Machine-learning estimates, not calculations

Sb(0001) coating on TiO2(001) (anatase structure) by ML-estimated r2SCAN+rVV10 (remark: this method failed a lab check: a work of adhesion's change between two substrates) → W_sep 0.33 J/m²
NbP(101) with a Dy(10-10) overlayer by ML-estimated r2SCAN+rVV10 → W_sep 3.77 J/m²
Fm-3m La(111) on Pm-3m YZn(111) by ML-estimated r2SCAN+rVV10 → W_sep 2.05 J/m²
Hf3Si2(100) with a Tl(10-10) overlayer by ML-estimated r2SCAN+rVV10 → W_sep 1.91 J/m²
NbPd3(112) with a PrHg(110) overlayer by ML-estimated r2SCAN+rVV10 → W_sep 2.83 J/m²
Os(10-10) with a TiIr3(100) overlayer by ML-estimated r2SCAN+rVV10 → W_sep 5.86 J/m²
P63/mmc Cr2AlC(0001) on P4/mbm V3B2(100) by ML-estimated r2SCAN+rVV10 → W_sep 5.42 J/m²
Cr3C(011) with a CoPt(001) overlayer by ML-estimated r2SCAN+rVV10 → W_sep 4.88 J/m²
Na(110) with a ScPt3(100) overlayer by ML-estimated r2SCAN+rVV10 → W_sep 2.02 J/m²
Cu(100) with a PdCoO2(0001) overlayer by ML-estimated r2SCAN+rVV10 → W_sep 4.38 J/m²
ZrN(100) with a Nb2B3(010) overlayer by ML-estimated r2SCAN+rVV10 → W_sep 5.27 J/m²
Ge(110) with an YGe3(021) overlayer by ML-estimated r2SCAN+rVV10 (remark: this method failed a lab check: work of separation) → W_sep 1.73 J/m²
BaZnOS(010) with a Ca3Ti2O7(100) overlayer by ML-estimated r2SCAN+rVV10 → W_sep 0.4 J/m²
SrZn2P2(0001) with a RbLuSe2(0001) overlayer by ML-estimated r2SCAN+rVV10 → W_sep 0.33 J/m²
P4/mmm FeNi(100) on P213 FeSi(110) by ML-estimated r2SCAN+rVV10 (remark: this method failed a lab check: work of separation) → W_sep 4.24 J/m²
I4/mmm TaNi2(110) on R-3c Ga2O3(10-11) by ML-estimated r2SCAN+rVV10 (remark: this method failed a lab check: work of separation) → W_sep 2.88 J/m²